- KAsP2O6 (P21): ML-DFT-HSE06 predicted least direct gap 6.24 eV
- Ra3CaGe2O8 (P-3m1): ML-DFT-r2SCAN predicted least direct gap 4.67 eV
- Y3ScSe6 (Cmc21): ML-DFT-HSE06 predicted least direct gap 2.39 eV
- ZrTeO4 (C2/m): ML-DFT-HSE06 predicted least direct gap 4.00 eV